Ba3In2O6 (001)/InAs (100) interface by ML-r²SCAN+rVV10 with HSE06 band edges → valence band offset ΔEv (positive if lower in InAs) -1.89 eV
Li2Te (111)/rhombohedral BaTiO3 (11-20) interface by ML-r²SCAN+rVV10 with HSE06 band edges → valence band offset ΔEv (positive if lower in BaTiO3) 2.74 eV